ML estimates for known or invented materials

compound  space group  theory  result
Pd2IrZr6  Pcca, #54  ML-r²SCAN  plasma frequency 2.3 eV
CrPrGe3  P63/mmc, #194  ML-r²SCAN  plasma frequency 2.0 eV
Ga2ZnPdY  R3, #146  ML-r²SCAN  plasma frequency 4.5 eV
VSc2N3  Immm, #71  ML-r²SCAN  plasma frequency 2.3 eV
MoV4NbZr2  Immm, #71  ML-r²SCAN  plasma frequency 3.1 eV
AuPt2Te3  P-3m1, #164  ML-r²SCAN  plasma frequency 2.9 eV
Sr4Al4Si8NiAg3  P21/m, #11  ML-r²SCAN  plasma frequency 3.3 eV
Ag14In21Li15  P4/mmm, #123  ML-r²SCAN  plasma frequency 5.3 eV
Ti2Si3  Immm, #71  ML-r²SCAN  plasma frequency 2.8 eV
InCo2MnC  P-62m, #189  ML-r²SCAN  plasma frequency 2.5 eV
ZnFe5V4  P4/mmm, #123  ML-r²SCAN  plasma frequency 3.3 eV
In3PdBa2  Cm, #8  ML-r²SCAN  plasma frequency 2.9 eV
AlFeMn2  Imm2, #44  ML-r²SCAN  plasma frequency 2.3 eV
Rh2Ir  R-3m  ML-r²SCAN  plasma frequency 8.7 eV
Mn3Zr5Se  P63/mcm, #193  ML-r²SCAN  plasma frequency 1.9 eV
Rb4NaCe3S8  R-3m  ML-r2SCAN+rVV10  plasma frequency 0.3 eV
Zr2Hf3Sc  P6mm, #183  ML-r²SCAN  plasma frequency 3.0 eV
InAl4SbN2  P-6m2, #187  ML-r²SCAN  plasma frequency 5.6 eV
La3TiS4  P-42m, #111  ML-r2SCAN+rVV10  plasma frequency 2.5 eV
PdLaAs2  Cmcm, #63  ML-r²SCAN  plasma frequency 4.4 eV
Rh2ZnSr3O9  C2/c, #15  ML-r²SCAN  plasma frequency 1.2 eV
CaAuZn2Al  I4mm  ML-r²SCAN  plasma frequency 6.6 eV
ZnAuPd6  P4/mmm, #123  ML-r²SCAN  plasma frequency 5.7 eV
Y5GeTe4  I4/m  ML-r²SCAN  plasma energy in r2SCAN 4.1 eV
Ca2Ir3NiAs4  P-4m2  ML-r²SCAN  plasma frequency 3.7 eV
Re2Mn15Ti3B6C8  Amm2, #38  ML-r²SCAN  plasma frequency 1.7 eV
Ag2Nb13  P-1, #2  ML-r²SCAN  plasma frequency 3.7 eV
Sr4Pd3Si  Pmm2  ML-r²SCAN  plasma frequency 2.7 eV
ZrMnAl4Pd5  I4/mmm  ML-r²SCAN  plasma frequency 4.6 eV
Rh2RuInZn3Y4  P-3m1, #164  ML-r²SCAN  plasma frequency 3.2 eV
NiSc5Si2  P63mc, #186  ML-r²SCAN  plasma frequency 1.5 eV
Cu3Co6Ga10Ca3Ba9  R3m, #160  ML-r²SCAN  plasma frequency 1.5 eV